Surrogate-model predictions

estimated r²SCAN+rVV10 predicts that Ir(110) [Fm$\bar{3}$m] covered by Nb$_3$S$_4$(10$\bar{1}$0) [P6$_3$/m] has a work of separation of 3 J/m².